Compound, Space group, System, Functional, Antisite pair formation energy (nearby sites) [eV]
Mo1 Ni1 P8, "P-31c, #163", "one molybdenum and one nickel atom with their lattice sites swapped, charge: 0", ML-r2SCAN, 4.0
C2 Cr2 La1, "I4/mmm, #139", "one chromium and one lanthanum atom with their lattice sites swapped, charge: 0", ML-r2SCAN, 5.7
Pd5 Rh1 Ti2, "Pbam, #55", "one palladium and one rhodium atom with their lattice sites swapped, charge: 0", ML-r2SCAN, 0.1
Ca2 La1 N4 Ta1, "Pmn2_1, #31", "one tantalum and one lanthanum atom with their lattice sites swapped, charge: 0", ML-r2SCAN, 3.3